{"compound": "Im-3m Na(110) on P63/mmc Ru(10-10), fit 3", "method": "ML-r2SCAN+rVV10", "contact potential difference (CPD) [eV]": -1.99}